ML estimates for possibly hypothetical materials (not simulated directly):

We ran ML-r²SCAN+rVV10 shifted to the HSE06 gap on RbNaB$_{2}$Br$_{8}$ (space group P$\bar{3}$) and found that its ideal solar cell efficiency η (thickness L = 0.5 μm, direct absorption) is 0.0 %.
When C13H11ClSc2ONi (space group P-1) is calculated with ML-r²SCAN+rVV10 shifted to the HSE06 gap, the ideal solar cell efficiency η (thickness L = 0.5 μm, direct absorption) is 3.0 %.
When Nb$_{2}$VO$_{5}$ (space group P$\bar{1}$) is calculated with ML-r²SCAN+U shifted to the HSE06 gap, the ideal solar cell efficiency η (thickness L = 0.5 μm, direct absorption) is 25.0 %.
When Rb$_{3}$Pa$_{3}$CuAg$_{2}$Se$_{6}$S$_{3}$ (space group Cmcm) is calculated with ML-r²SCAN+rVV10 shifted to the HSE06 gap, the ideal solar cell efficiency η (thickness L = 0.5 μm, direct absorption) is 21.5 %.
We ran ML-r²SCAN+rVV10 shifted to the HSE06 gap on C$_{14}$H$_{10}$N$_{4}$ (space group P$\bar{1}$) and found that its ideal solar cell efficiency η (thickness L = 0.5 μm, direct absorption) is 0.6 %.
When TeSmCrO$_{4}$ (space group Pnma) is calculated with ML-r²SCAN+U shifted to the HSE06 gap, the ideal solar cell efficiency η (thickness L = 0.5 μm, direct absorption) is 5.3 %.
When CuSbV$_{2}$O$_{6}$ (space group P$\bar{1}$) is calculated with ML-r²SCAN+U shifted to the HSE06 gap, the ideal solar cell efficiency η (thickness L = 0.5 μm, direct absorption) is 24.5 %.
We ran ML-r²SCAN+U shifted to the HSE06 gap on MgNiTiO$_{4}$ (space group Imma) and found that its ideal solar cell efficiency η (thickness L = 0.5 μm, direct absorption) is 0.5 %.